Neural-network predictions.

compound; symmetry; system; theory; remark; result
Ca2Mg2P3; C2/m; -; ML-r2SCAN meta-GGA; -; electronic dielectric constant 7.67
In–Ag–Se glass (53 at.% In, 10 at.% Ag and 37 at.% Se); -; -; ML-r²SCAN+rVV10; a learned potential made the glass; E_form -0.32 eV per atom
Ni(111) on a β-gallia-type Ga2O3(100) substrate; -; -; ML-r²SCAN+rVV10 with HSE06 band edges; -; Schottky barrier Φn 0.59 eV
SrY2Se4O12; #2; -; ML-r²SCANh; -; εs 9.7
(01-12) GaPt4Sb surface; #152; -; ML-RPBE; -; RPBE ΔE_ads(*H) -0.42 eV
Ir2SrRaO6; #186; -; ML-r2SCAN meta-GGA; -; ωp 1.78 eV
(001) YPS surface; #62; from the bulk band edges; ML-r2SCAN meta-GGA; -; ionization potential (IP) 5.64 eV
(20-1) RbCsSiTeSeS surface; #12; -; ML-r²SCAN+rVV10; -; E_surf 0.22 J/m²
LiY5Te8; C2; -; ML-r2SCAN meta-GGA; -; shear modulus 20.2 GPa
film of crystalline NbZrC2 on amorphous HfO2, with 4.5 O/nm² at the interface; -; -; ML-r2SCAN meta-GGA; a learned potential made the glass; rigid work of separation 3.19 J/m²
AmLa2Sr2SbO9; #11; -; ML-r2SCAN meta-GGA; -; average linear thermal expansivity at T = 300 K 9.6 ppm/°C
CoLiBa2N2; #47; -; ML-r2SCAN meta-GGA; -; ωp 1.46 eV